# A fitted model's guesses for known or invented materials (not first-principles results)

Within ML-HSE06, the (001) surface of C4H5ErN2O7S (P21/c) (from the bulk band edges) (remark: 4f levels left out) is found to have a valence band maximum below the vacuum level of 8.03 eV.

A (110) slab of Co3Rb2Te4 (No. 72) (from the bulk band edges) was studied in ML-r2SCAN, where its valence band maximum below the vacuum level equals 4.23 eV.

A (111) slab of GaReSi (No. 43) (from the bulk band edges) was studied in ML-HSE06, where its valence band maximum below the vacuum level equals 4.34 eV.

Within ML-r2SCAN, the (105) surface of CdCrTeO6 (Immm) (from the bulk band edges) is found to have a valence band maximum below the vacuum level of 6.49 eV.

The (001) surface of Y3BiO6 (P21) (from the bulk band edges) was studied in ML-r2SCAN, where its valence band maximum below the vacuum level equals 4.46 eV.

Within ML-r2SCAN, a (100) slab of BiYO4 (No. 125) (from the bulk band edges) is found to have a valence band maximum below the vacuum level of 7.07 eV.

Within ML-r2SCAN, a (011) slab of BaClF5 (No. 57) (from the bulk band edges) is found to have a valence band maximum below the vacuum level of 7.74 eV.

Within ML-r2SCAN, a (10-11) slab of SrP2O6 (strontium metaphosphate) (No. 162) (from the bulk band edges) is found to have a valence band maximum below the vacuum level of 7.94 eV.